Machine-learning estimates, not calculations

[surrogate r²SCAN+rVV10] Pm-3m LaCd(111) on Fm-3m YSe(100): work per unit area to separate the interface into two free surfaces = 1.03 J/m²
[surrogate r²SCAN+rVV10] Fm-3m NbN(100) on Pm-3m VRh3(100): work per unit area to separate the interface into two free surfaces = 3.59 J/m²
[surrogate r²SCAN+rVV10] YGa2(0001) [P6/mmm] with a Nb3Pt(111) [Pm-3n] overlayer: work per unit area to separate the interface into two free surfaces = 4.08 J/m²
[surrogate r²SCAN+rVV10] P4/mmm MnIr(110) on Pm-3m VRh3(111): work per unit area to separate the interface into two free surfaces = 4.88 J/m²
[surrogate r²SCAN+rVV10] I4/m Hf5Te4(100) on R-3m CaCN2(01-12) (remark: this method failed a lab check: work of separation): work per unit area to separate the interface into two free surfaces = 0.74 J/m²
[surrogate r²SCAN+rVV10] Ag(111) [Fm-3m] with a ZrMo2(100) [Fd-3m] overlayer: work per unit area to separate the interface into two free surfaces = 2.76 J/m²
[surrogate r²SCAN+rVV10] LaN(100) [Fm-3m] with a ScS(100) [Fm-3m] overlayer (remark: this method failed a lab check: work of separation): work per unit area to separate the interface into two free surfaces = 2.33 J/m²
[surrogate r²SCAN+rVV10] RbLaS2(10-14) [R-3m] with a TiAl3(001) [I4/mmm] overlayer (remark: this method failed a lab check: work of separation): work per unit area to separate the interface into two free surfaces = 0.84 J/m²
[surrogate r²SCAN+rVV10] CuBS2(101) [I-42d] with a Ni(100) [Fm-3m] overlayer (remark: this method failed a lab check: work of separation): work per unit area to separate the interface into two free surfaces = 2.66 J/m²
[surrogate r²SCAN+rVV10] CuS2(100) [Pa-3] with a NbN(100) [Fm-3m] overlayer: work per unit area to separate the interface into two free surfaces = 1.77 J/m²
[surrogate r²SCAN+rVV10] AuSn4(001) [Ccce] with a LaPd3(110) [Pm-3m] overlayer: work per unit area to separate the interface into two free surfaces = 2.52 J/m²
[surrogate r²SCAN+rVV10] LiC(011) [Immm] with an YRh2(110) [Fd-3m] overlayer (remark: this method failed a lab check: work of separation): work per unit area to separate the interface into two free surfaces = 2.07 J/m²
[surrogate r²SCAN+rVV10] I4/mmm SrGa4(101) on P63/mmc WS2(0001) (remark: this method failed a lab check: work of separation): work per unit area to separate the interface into two free surfaces = 0.76 J/m²
[surrogate r²SCAN+rVV10] PtSn(10-11) [P63/mmc] with a NbSe2(0001) [P63/mmc] overlayer: work per unit area to separate the interface into two free surfaces = 1.22 J/m²
[surrogate r²SCAN+rVV10] Nb5Si3(100) [I4/mcm] with a Cr3C(001) [Pnma] overlayer: work per unit area to separate the interface into two free surfaces = 5.1 J/m²
[surrogate r²SCAN+rVV10] Li2CeP2(0001) [P-3m1] with a PtTe(0001) [R-3m] overlayer (remark: this method failed a lab check: work of separation): work per unit area to separate the interface into two free surfaces = 0.69 J/m²
[surrogate r²SCAN+rVV10] InGaSb2(112) [P-4m2] [zincblende (110)] with a GeO2(110) [P42/mnm] overlayer: work per unit area to separate the interface into two free surfaces = 0.94 J/m²
[surrogate r²SCAN+rVV10] RbLaSe2(10-14) [R-3m] with a HfSiO4(101) [I41/amd] overlayer: work per unit area to separate the interface into two free surfaces = 0.93 J/m²
[surrogate r²SCAN+rVV10] Ta2N(10-10) [P-31m] with a Mo3Te4(10-11) [R-3] overlayer: work per unit area to separate the interface into two free surfaces = 2.29 J/m²
[surrogate r²SCAN+rVV10] PtGe2(010) [Pnnm] with a PtSe2(0001) [P-3m1] overlayer: work per unit area to separate the interface into two free surfaces = 0.62 J/m²
[surrogate r²SCAN+rVV10] SnF3(100) [Fm-3m] with a Fe(100) [Im-3m] overlayer (remark: this method failed a lab check: work of separation): work per unit area to separate the interface into two free surfaces = 1.04 J/m²
[surrogate r²SCAN+rVV10] Pb2ZrTiO6(110) [I4mm] [perovskite (100)] with a Te(10-10) [P3121] overlayer: work per unit area to separate the interface into two free surfaces = 0.42 J/m²
[surrogate r²SCAN+rVV10] SiGe(110) [F-43m] with a SrPd2(111) [Fd-3m] overlayer (remark: this method failed a lab check: work of separation): work per unit area to separate the interface into two free surfaces = 2.07 J/m²
[surrogate r²SCAN+rVV10] MoC(10-10) [P-6m2] with a MgAg(110) [Pm-3m] overlayer: work per unit area to separate the interface into two free surfaces = 2.67 J/m²